{"formula": "P6_3mc PbI2(0001) [4H polytype] covered by P2/c InNbO4(110)", "xc": "ML-r2SCAN+rVV10", "remark": "this method failed a lab check", "work of separation [J/m²]": 0.26}
{"formula": "P63/mmc Zr(10-10) on F-43m AgI(111)B", "xc": "ML-r2SCAN+rVV10", "remark": "this method failed a lab check", "work of separation [J/m²]": 2.15}
{"formula": "Pna2_1 ZnSiN2(100) covered by P6_3/mmc Sr(0001)", "xc": "ML-r2SCAN+rVV10", "remark": "this method failed a lab check", "work of separation [J/m²]": 2.07}
{"formula": "P4/nmm LaCuOS(001) on Fm-3m ZrO2(110), fit 2", "xc": "ML-r2SCAN+rVV10", "remark": "this method failed a lab check", "work of separation [J/m²]": 1.38}
{"formula": "R-3m As(0001) covered by P6_3/mmc Zr(0001)", "xc": "ML-r2SCAN+rVV10", "remark": "this method failed a lab check", "work of separation [J/m²]": 2.51}
{"formula": "P63mc InN(10-10) on R-3m Sr2NI(11-20), fit 2", "xc": "ML-r2SCAN+rVV10", "remark": "this method failed a lab check", "work of separation [J/m²]": 1.27}
{"formula": "Fm-3m Pd(111) on P63/m Si3N4(10-10)", "xc": "ML-r2SCAN+rVV10", "remark": "this method failed a lab check", "work of separation [J/m²]": 2.67}
{"formula": "Pnma Co2Si(101) covered by Fm-3m CaF2(110)", "xc": "ML-r2SCAN+rVV10", "remark": "this method failed a lab check", "work of separation [J/m²]": 0.86}
{"formula": "P4mm BaTiO3(100) covered by R-3m BaSiF6(10-10), lattice match 2", "xc": "ML-r2SCAN+rVV10", "remark": "this method failed a lab check", "work of separation [J/m²]": 0.67}
{"formula": "Pnma Ca2SiO4(110) on I41/a BaWO4(101)", "xc": "ML-r2SCAN+rVV10", "remark": "this method failed a lab check", "work of separation [J/m²]": 1.12}
{"formula": "I4/mmm Ba2ZrS4(001) covered by P2_13 RhSi(100)", "xc": "ML-r2SCAN+rVV10", "remark": "this method failed a lab check", "work of separation [J/m²]": 1.01}
{"formula": "P-1 HfZrO4(001) [baddeleyite (001)] on P63/mmc GaS(0001)", "xc": "ML-r2SCAN+rVV10", "remark": "this method failed a lab check", "work of separation [J/m²]": 0.35}
{"formula": "Pmc2_1 InGaN2(100) [wurtzite (11-20)] covered by C2/m BiS2(10-1)", "xc": "ML-r2SCAN+rVV10", "remark": "this method failed a lab check", "work of separation [J/m²]": 1.40}
{"formula": "Fm-3m Ir2P(110) covered by Pmmn Cu3Sn(100)", "xc": "ML-r2SCAN+rVV10", "remark": "this method failed a lab check", "work of separation [J/m²]": 3.03}
{"formula": "P6222 NbSi2(10-11) on F-43m BN(110)", "xc": "ML-r2SCAN+rVV10", "remark": "this method failed a lab check", "work of separation [J/m²]": 1.27}
{"formula": "P21/c Pb2O3(10-2) on Pnma LaYO3(100)", "xc": "ML-r2SCAN+rVV10", "remark": "this method failed a lab check", "work of separation [J/m²]": 1.47}
{"formula": "P-3m1 BaMg2Sb2(10-11) covered by Fm-3m ScS(100)", "xc": "ML-r2SCAN+rVV10", "remark": "this method failed a lab check", "work of separation [J/m²]": 0.58}
{"formula": "Pmn21 Cu3PSe4(010) on Immm LiC(011)", "xc": "ML-r2SCAN+rVV10", "remark": "this method failed a lab check", "work of separation [J/m²]": 0.40}
{"formula": "I-42d CuInSe2(101) covered by R-3m NaInSe2(10-14)", "xc": "ML-r2SCAN+rVV10", "remark": "this method failed a lab check", "work of separation [J/m²]": 0.42}
{"formula": "P6_3/mmc MnBi(10-10) covered by F-43m AlP(100)", "xc": "ML-r2SCAN+rVV10", "remark": "this method failed a lab check", "work of separation [J/m²]": 1.46}
{"formula": "P-3m1 CaMg2N2(0001) covered by P-62m TaN(10-10)", "xc": "ML-r2SCAN+rVV10", "remark": "this method failed a lab check", "work of separation [J/m²]": 2.69}
{"formula": "P-3m1 CaMg2N2(0001) covered by Pnma BaCl2(101), lattice match 2", "xc": "ML-r2SCAN+rVV10", "remark": "this method failed a lab check", "work of separation [J/m²]": 0.37}
{"formula": "Pbcn CaNb2O6(100) covered by Fm-3m Ag(110)", "xc": "ML-r2SCAN+rVV10", "remark": "this method failed a lab check", "work of separation [J/m²]": 0.79}
{"formula": "F-43m GaAs(100) covered by P6_3/mmc YSF(10-10)", "xc": "ML-r2SCAN+rVV10", "remark": "this method failed a lab check", "work of separation [J/m²]": 0.60}